Values estimated by a neural network for real and hypothetical materials

FeCoB2Pd (Pmmn) was studied in ML-DFT (r2SCAN), where its average linear thermal expansion coefficient at 300 K equals 10 10⁻⁶/K.